Estimated by a model fitted to DFT

Task: estimate the ML-hybrid DFT (HSE06) result for a Mg-for-Ti substitution adjacent to a C-for-Sr substitution (MgTi–CSr) in antiferrodistortive strontium titanium oxide (remark: shallow levels aren't counted).
Answer: (0/2−) thermodynamic transition level above the valence band edge 2.43 eV

Task: estimate the ML-predicted hybrid DFT (HSE06) result for Sc on Ga's site next to interstitial Sb in zinc-blende GaSb (F-43m) (remark: shallow levels aren't counted).
Answer: (1+/0) thermodynamic transition level above the valence band edge 0.42 eV

Q: What does ML-estimated hybrid DFT (HSE06) give for a Be interstitial adjacent to a Ga-for-La substitution (Be_i–Ga_La) in A-lanthanum(III) oxide (remark: shallow levels aren't counted)?
A: The (0/2−) thermodynamic transition level above the valence band edge is 4.49 eV.

Q: What does ML-hybrid DFT (HSE06) give for a Cu interstitial adjacent to substitutional Ag (Cu_i–Ag_Si) in elemental silicon (remark: shallow levels aren't counted)?
A: The (0/1−) thermodynamic transition level above the valence band edge is 0.75 eV.